Surrogate-model predictions

| formula | method | interfacial work of separation [J m⁻²] |
|---|---|---|
| tetragonal Hf3Ge2(110) grown on hexagonal thulium(10-10) | ML-r²SCAN+rVV10 | 3.23 |